Neural-network predictions (not first-principles results).

## amorphous Si0.8In0.2O1.63N0.18 on 4H-SiC
ML-r2SCAN with hybrid band edges results
remark: a learned potential made the glass; this method failed a lab check
conduction-edge offset (insulator relative to the semiconductor): 0.75 eV

## a-B0.6Al0.4O1.5 deposited on InSb
ML-r2SCAN with hybrid band edges results
remark: a learned potential made the glass; this method failed a lab check
conduction-edge offset (insulator relative to the semiconductor): 4.68 eV